Properties predicted by machine learning for real and hypothetical materials:

tetragonal CsKTl2Cl8 (I-4, No. 82); ML-r2SCAN+rVV10 shifted to the HSE06 gap; direct absorption at 589 nm: 0.0 per μm